Q: What does ML-r2SCAN give for AgIrZn2 in Fm-3m (remark: probably metallic, and in good metals electrons carry most of the heat)?
A: The minimum lattice contribution to the thermal conductivity is 0.746 W/(m K).

Q: What does ML-r2SCAN give for AuNbSi2 in P4/nmm (remark: probably metallic, and in good metals electrons carry most of the heat)?
A: The minimum lattice contribution to the thermal conductivity is 1.03 W/(m K).

Task: estimate the ML-r2SCAN result for AgPdPt2Sn6 in R3 (remark: probably metallic, and in good metals electrons carry most of the heat).
Answer: minimum lattice contribution to the thermal conductivity 0.468 W/(m K)

Task: estimate the ML-r²SCAN+U result for SrVP2O8 in P21/c.
Answer: minimum lattice contribution to the thermal conductivity 1.32 W/(m K)

Q: What does ML-r2SCAN give for In2NNi6 in P4/mmm (remark: probably metallic, and in good metals electrons carry most of the heat)?
A: The minimum lattice contribution to the thermal conductivity is 1.11 W/(m K).

Q: What does ML-r2SCAN give for AuCr2Pd in P-3m1 (remark: probably metallic, and in good metals electrons carry most of the heat)?
A: The minimum lattice contribution to the thermal conductivity is 0.739 W/(m K).

Task: estimate the ML-r²SCAN+U result for CaPoO3 in R3c.
Answer: minimum lattice contribution to the thermal conductivity 0.735 W/(m K)

Q: What does ML-r2SCAN give for C2FeGaPt in Cm (remark: probably metallic, and in good metals electrons carry most of the heat)?
A: The minimum lattice contribution to the thermal conductivity is 1.05 W/(m K).